Estimates for ideal, clean interfaces

1. Cd(0001) on top of C-terminated Ti<sub>3</sub>AlC(111) (antiperovskite type): ML-r2SCAN+rVV10 (remark: this method has passed no lab check, and failed one on pairs that react) separation work 1.88 J/m2
2. MoO<sub>2</sub>(10-1) (P2<sub>1</sub>/c) with an YSi<sub>2</sub>(10-11) (P6/mmm) overlayer: ML-r2SCAN+rVV10 ideal work of separation (W<sub>sep</sub>) 1.53 J/m2
3. Ba<sub>2</sub>PbO<sub>4</sub>(110) (I4/mmm) with a Si<sub>2</sub>N<sub>2</sub>O(100) (Cmc2<sub>1</sub>) overlayer: ML-r2SCAN+rVV10 ideal work of separation (W<sub>sep</sub>) 3.33 J/m2
4. BeF<sub>2</sub>(10-11) (P3<sub>1</sub>21) with a RbTmO<sub>2</sub>(10-14) (R-3m) overlayer: ML-r2SCAN+rVV10 ideal work of separation (W<sub>sep</sub>) 0.82 J/m2
5. Imma BaAg2(011) on P63/mmc Zn(0001): ML-r2SCAN+rVV10 ideal work of separation (W<sub>sep</sub>) 1.25 J/m2
6. Zr<sub>9</sub>S<sub>2</sub>(101) (I4<sub>1</sub>/amd) with a TiAl(101) (P4/mmm) overlayer: ML-r2SCAN+rVV10 ideal work of separation (W<sub>sep</sub>) 3.06 J/m2
7. HfMo<sub>2</sub>(110) (Fd-3m) with a Pd<sub>4</sub>S(100) (P-42<sub>1</sub>c) overlayer: ML-r2SCAN+rVV10 ideal work of separation (W<sub>sep</sub>) 5 J/m2
8. Si(100) (Fd-3m) with an In<sub>2</sub>S<sub>3</sub>(001) (I4<sub>1</sub>/amd) overlayer: ML-r2SCAN+rVV10 ideal work of separation (W<sub>sep</sub>) 1.2 J/m2
9. BeSe(110) (F-43m) with a ZnTe(110) (F-43m) overlayer: ML-r2SCAN+rVV10 ideal work of separation (W<sub>sep</sub>) 0.17 J/m2
10. I4/mmm VNi3(112) on P63/mmc GaSe(0001): ML-r2SCAN+rVV10 (remark: this method failed a lab check: work of separation) ideal work of separation (W<sub>sep</sub>) 1 J/m2
11. P21/m MoTe2(001) on I4/m Ti5Se4(100): ML-r2SCAN+rVV10 ideal work of separation (W<sub>sep</sub>) 0.37 J/m2
12. Pm-3m YbPd(110) on P-4m2 AlInP2(100) [zincblende (110)]: ML-r2SCAN+rVV10 (remark: this method failed a lab check: work of separation) ideal work of separation (W<sub>sep</sub>) 1.69 J/m2
13. ZrGeO<sub>4</sub>(103) (I4<sub>1</sub>/a) with a Re(0001) (P6<sub>3</sub>/mmc) overlayer: ML-r2SCAN+rVV10 (remark: this method failed a lab check: work of separation) ideal work of separation (W<sub>sep</sub>) 2.26 J/m2
14. LiZnP(110) (F-43m) with a MgAu(111) (Pm-3m) overlayer: ML-r2SCAN+rVV10 (remark: this method failed a lab check: work of separation) ideal work of separation (W<sub>sep</sub>) 1.26 J/m2
15. Fm-3m LiI(100) on Fm-3m NaCl(100): ML-r2SCAN+rVV10 ideal work of separation (W<sub>sep</sub>) 0.23 J/m2
16. P-62m Pd2Si(10-10) on P63/mmc Zr(0001): ML-r2SCAN+rVV10 ideal work of separation (W<sub>sep</sub>) 4.09 J/m2